ML-r2SCAN+rVV10 gives a-In0.61Ga0.27Zn0.12O1.44 (remark: a learned potential made the glass) a volumetric mass density of 6.4 g/cm^3. ML-r2SCAN+rVV10 gives TiN(001) on HfSiO4(101) (zircon structure) (remark: this method failed a lab check) a work of separation of 1.3 J/m². ML-r2SCAN gives amorphous Al75N19Ge6 oxide (remark: a learned potential made the glass) a static dielectric constant ε_0 of 9. ML-r2SCAN+U+rVV10 and HSE06 predicts that Rb2WBr6 (Fm-3m) has an ε(0) of 6.2. an ML model of a learned potential predicts that a-Ge0.3Te0.18Se0.52 has a volumetric mass density of 4.3 g/cm^3. ML-r2SCAN+rVV10 with HSE06 band edges gives Fm-3m Ag(110) on Pnma PbBi2S4(001) (remark: this method failed a lab check) an E_c − E_F at the interface of -0.3 eV. ML-r2SCAN gives a single zinc impurity atom in fcc Au an enthalpy of solution from the pure element of -0.5 eV. ML-r2SCAN predicts that rhombohedral Li2Zn(GeO3)2 (R-3, No. 148) has a ΔH_f of -1.9 eV atom⁻¹. ML-r2SCAN gives the (111) face of monoclinic ordered Hf0.5Zr0.5O2 (C2/m, No. 12) (from the bulk band edges) an ionisation energy of 7.2 eV. ML-r2SCAN gives tetragonal ordered CdTe0.5Se0.5 (I-42d, No. 122) a r2SCAN high-frequency relative permittivity of 7.1. ML-r2SCAN+rVV10 gives non-crystalline Zn–W–Si–O (13.7 at.% Zn, 13.7 at.% W, 6 at.% Si and 66.7 at.% O) (remark: a learned potential made the glass) a volumetric mass density of 5.2 g/cm^3. ML-r2SCAN gives rhombohedral Rh4In2Pd (R-3m, No. 166) a bulk modulus B of 184 GPa.